However they are worded, all statements below give machine-learned estimates of the named method's results, not calculations or measurements. Some random noise has been added.

What does surrogate r²SCAN give for the dopant segregation energy of aluminum at a site normally held by Si at the interface of Si(001) with an overlayer of a-SiO2 (remark: an idealized interface; a learned potential made the glass)? about -1.2 eV.
Our surrogate r2SCAN+rVV10 estimate of the relaxed work of separation (cost per unit area of detaching the film, with the impurity on the more favourable face) for the TiAl(101)/Hf-terminated SrHfO3(010) (orthorhombic perovskite structure) stack with aluminum at 0.71 monolayer coverage between the layers (remark: this method failed a lab check: a work of adhesion's change between two substrates) is 1.2 J m⁻².
As for the Ag(111)/Ti-terminated Ti5Si3(10-11) (Mn5Si3 structure) boundary decorated with 13.9 atoms of nitrogen per square nanometre (remark: this method has passed no lab check, and failed one on pairs that react), the relaxed adhesion energy (work per area to split the interface, minimized over which surface keeps the impurity) with surrogate r2SCAN+rVV10 comes out at 0.8 J m⁻².
Question: For a N_O-Se_O pair in θ-aluminium oxide, what is the E_bind (isolated defects minus complex) for neutral defects in surrogate HSE? Answer: about 0.5 eV.
Using surrogate r²SCAN, we find that the segregation energy (energy change on moving the dopant from inside the semiconductor to its most stable interface site) for a single fluorine interstitial at the Si(001) face beneath a layer of NiGa (CsCl type) (remark: an idealized interface) is -1.5 eV.
The value we adopt for the surrogate HSE pair binding energy (isolated defects minus complex) for neutral pair from neutral constituents of a defect pair of Zr at the W position and Au at the W position in 2H-WS$_{2}$ (P6$_{3}$/mmc) is 0.3 eV.
In surrogate r²SCAN, the interface segregation energy (lowest-energy interface site minus semiconductor bulk site) associated with the Ru_i defect located at the Si(001)/Y5Ge3 boundary (remark: an idealized interface) is -2.0 eV.
The entry for substitutional hydrogen on the oxygen site paired with interstitial chlorine in cubic diindium trioxide records the surrogate HSE binding energy (positive if they attract) (between neutral defects) as 3.9 eV.
The surrogate HSE functional places the pairing energy (energy released on pairing) for neutral defects for a complex of a vacancy on the silicon sublattice and a hydrogen substitutional on oxygen (VSi–HO) in zircon-type HfSiO4 at 4.8 eV.
Note on the interface between NiAl(110) and CoSi2(111) (fluorite structure) containing an amount of oxygen equivalent to 0.31 ML (remark: this method has passed no lab check, and failed one on pairs that react): work of separation (relaxed separated slabs minus the joined interface, per unit area, with the impurity on its preferred side) with surrogate r2SCAN+rVV10 is 2.2 J m⁻².
For NiAl(110) on TiO2-terminated SrTiO3(001) (cubic perovskite structure) with a sheet density of 8.8e14 carbon atoms per cm² trapped beneath the film (remark: this method failed a lab check: a work of adhesion's change between two substrates), surrogate r2SCAN+rVV10 gives the relaxed work of separation as 1.1 J m⁻².
With the surrogate HSE functional, the binding energy (positive if they attract) (between neutral defects) for a Cd_Ge-N_Si pair in zinc-blende SiGe (ordered alloy) works out to about 2.2 eV.
For Sb on S's site next to interstitial Pd in 2H-WS2 (P63/mmc), the binding energy E_b for neutral pair from neutral constituents (positive = bound) at the surrogate HSE level of theory is 0.8 eV.
At the surrogate r2SCAN+rVV10 level, the relaxed work of separation (cost per unit area of detaching the film, with the impurity on the more favourable face) for an overlayer of Cu(111) on NaTaO3(010) (orthorhombic perovskite structure) with fluorine impurities at 7.8e14 cm⁻² at the buried interface (remark: this method failed a lab check: a work of adhesion's change between two substrates) is 0.8 J m⁻².
For the complex binding energy (neutral defects, > 0 is attractive) for the vacancy-Hf pair (V_La–Hf_Al) in rhombohedral perovskite lanthanum aluminium oxide, the surrogate HSE value is 3.8 eV.
Q: What is the surrogate HSE binding energy (positive if they attract) (between neutral defects) for a manganese-on-tungsten substitution next to cobalt in an interstitial position in 2H-WSe2 (P63/mmc)? A: 1.1 eV.
